Estimated by a model fitted to DFT

Task: estimate the estimated r2SCAN result for Ge in interstitial configuration with charge -2 in fluorite CaF2.
Answer: migration barrier 1.03 eV

Task: estimate the ML-estimated r2SCAN result for Ga_i in charge state -1 in ZnTe (zinc-blende).
Answer: hopping barrier for long-range diffusion 0.8 eV

Q: What does ML-estimated HSE06 give for iron hopping via vacancies in HfO2 (space group P21/c) (monoclinic, on Hf's site, paired with a vacancy of Hf, charge 0)?
A: The energy barrier for diffusion (excluding formation) is 3.08 eV.

Task: estimate the surrogate r2SCAN result for Lu(Ti) diffusing via V(Ti) with charge -5 in TiO2 (anatase).
Answer: migration energy 2.55 eV

Task: estimate the ML-predicted r2SCAN result for the +1 state of the Pt interstitial in zinc-blende ZnSe.
Answer: activation energy for migration 0.41 eV

Q: What does ML-estimated HSE06 give for Te_F + V_F complex [+2] in YF3 (space group Pnma) (orthorhombic)?
A: The migration energy is 1.47 eV.

Task: estimate the ML-predicted r2SCAN result for the As_O-V_O pair [+1] in La2O3 (space group P-3m1) (hexagonal).
Answer: migration energy 1.93 eV

Q: What does ML-predicted HSE06 give for Co_i^+3 in MgO (space group Fm-3m) (rock-salt)?
A: The migration barrier is 1.24 eV.

Q: What does ML-r2SCAN give for S(O) diffusing via V(O) in charge state 0 in bixbyite Y2O3?
A: The migration barrier is 2.8 eV.

Q: What does ML-r2SCAN give for the interstitial Sn atom with charge +4 in YOF (space group R-3m) (rhombohedral)?
A: The long-range migration barrier is 2.63 eV.

Task: estimate the ML-predicted r2SCAN result for mobile interstitial Bi carrying total charge +1 in InGaZnO4 (ordered crystalline).
Answer: migration barrier 1.07 eV

Task: estimate the ML-r2SCAN result for S migration by the interstitial mechanism in SnO2 (space group P42/mnm) (rutile, charge 0).
Answer: energy barrier for diffusion (excluding formation) 0.83 eV

Q: What does surrogate r2SCAN give for the -1 state of interstitially diffusing Br in Si (diamond-cubic)?
A: The kinetic barrier to long-range diffusion is 1.18 eV.

Q: What does estimated HSE06 give for Ge migration by the interstitial mechanism in LiTaO3 (space group R3c) (rhombohedral, charge 0)?
A: The energy barrier for diffusion (excluding formation) is 0.87 eV.

Task: estimate the surrogate r2SCAN result for the interstitial C atom in the +4 charge state in Al2O3 (θ-phase).
Answer: migration barrier 1.72 eV

Task: estimate the estimated r²SCAN result for vanadium interstitial migration in zircon-type ZrSiO4 (space group No. 141) (2+ charge state).
Answer: migration barrier 0.86 eV

Q: What does ML-HSE06 give for Ta_Sc–V_Sc pair with charge -2 in Sc2O3 (space group Ia-3) (bixbyite)?
A: The hopping barrier for long-range diffusion is 3.26 eV.

Task: estimate the estimated HSE06 result for As_int(-1) in LaAlO3 (rhombohedral).
Answer: migration barrier 0.99 eV

Task: estimate the ML-estimated r2SCAN result for diffusion of interstitial vanadium in As1 Ga1 (1+ charge state).
Answer: migration barrier 0.93 eV

Task: estimate the ML-estimated r2SCAN result for Ni on Zn moving with a neighbouring V_Zn, q = -1 in ZnS (zinc-blende).
Answer: migration barrier 1.37 eV

Task: estimate the estimated HSE06 result for La atom at an interstitial site [+3] in AlAs (space group F-43m) (zinc-blende).
Answer: rate-limiting migration barrier 1.63 eV

Task: estimate the ML-predicted r2SCAN result for C on N moving with a neighbouring V_N, q = +2 in Si3N4 (space group P63/m) (β-phase).
Answer: migration enthalpy 4.04 eV

Q: What does ML-r2SCAN give for the Ti_Si-V_Si pair in CoSi2 (fluorite-type)?
A: The energy barrier for diffusion (excluding formation) is 2.04 eV.

Task: estimate the estimated r²SCAN result for tantalum-vacancy-assisted migration of tantalum-site vanadium in rock-salt tantalum carbide (space group Fm3̄m, No. 225).
Answer: migration barrier 4.79 eV